Machine-learning estimates, not calculations

| Compound | Functional | Remark | Work per unit area to separate the interface into two free surfaces [J m⁻²] |
|---|---|---|---|
| I-4 Zr3Te(110) on Fm-3m LaN(100) | estimated r2SCAN+rVV10 | this method failed a lab check: work of separation | 2.14 |
| SrMg2N2 (10-11) (P-3m1) on a MgF2 (101) (P4_2/mnm) substrate | estimated r2SCAN+rVV10 | - | 0.95 |